These calculated values have been blurred a little, so none is exact.

Turning to Re dissolved in W at 400 K, the approximate r²SCAN free energy of segregation to grain boundaries amounts to about -0.64 eV.
The binding energy (positive if they attract) (Ge_Al(-3) + Hf_Al(-1) → Ge_Al–Hf_Al(-4)) obtained with approximate PBE0 for Hf on the Al site neighboring Ge on the Al site in sapphire (Al₂O₃) (remark: some electrons of Ge_Al–Hf_Al(-4) may be the host's own; Ge_Al–Hf_Al(-4) may not be converged; the host may rearrange around Ge_Al–Hf_Al(-4); some electrons of Ge_Al(-3) may be the host's own) is 1.29 eV.
Here the segregation energy per defect for the (10-12) ruthenium grain boundary containing an interstitial oxygen impurity in cavity 3 is given by approximate r²SCAN (Ansatz, on a learned potential's structure, mesh ang: 32) as -0.7 eV.
[approximate HSE06+SOC] The shift of the electron barrier for the As-on-Si defect in atomic layer 2 (site 1, next to 4 Si atoms) of the Si/amorphous Ni₀.₅₀Si₀.₅₀ junction, sample 3 is about -0.62 eV.
The entry for interstitial chlorine at the interface of germanium grown on (111)-oriented silicon (sheet concentration of 1.95×10¹⁴ atoms/cm²) (remark: another sort of site lies lower) records the approximate HSE partition energy (inside Ge less inside Si) as -0.40 eV.
The entry for the YSi₂(001) (I4₁/amd)/CdS(10-10) (P6₃mc) interface (remark: this method failed a lab check: a barrier's change between two metals on one substrate) records the approximate r²SCAN+rVV10 with HSE06 band edges electron barrier as 0.5 eV.
Going by approximate r²SCAN with HSE06 band edges, the hole barrier for NiSb on CdSe(0001) (remark: this method failed a lab check: a barrier's change between two contacts on one III–V crystal; this method failed a lab check: a barrier's change between two nitrides or other such compounds on Si or Ge) should be about 0.64 eV.
The approximate HSE value of the binding energy (positive if they attract) (between neutral defects) for a H interstitial defect neighboring Si on the Al site in rhombohedral LaAlO₃ (R-3c) is about 2.2 eV.
For Ga migration by the vacancy mechanism in TiO2 (I41/amd, anatase, on Ti's site, paired with a vacancy of Ti, charge -5) (remark: The guest and the vacancy have formal charges of one sign, so they may repel, and be kept together only by the definition), the upper bound on the migration barrier (within the (1 0 -1) plane) expected from approximate r²SCAN is 2.0 eV.
Question: For In₀.₂₅Ga₀.₇₅N on (0001) GaN with O substitution for N at the interface (sheet concentration of 2.85×10¹⁴ atoms/cm²), what is the segregation energy (from the interior of GaN) in approximate r²SCAN? Answer: about -0.41 eV.
Note on single-layer ZrS₂/Al(111) (remark: this method failed a lab check: a barrier's change between two contacts, against spectra): electron barrier with approximate r²SCAN+rVV10 with HSE06 band edges is -0.2 eV.
Estimated unrelaxed work of separation for a-ZrO₂ covered by crystalline TiN, interfacial oxygen 2 nm⁻² (remark: a learned potential made the glass) (approximate r²SCAN): about 3.26 J/m².
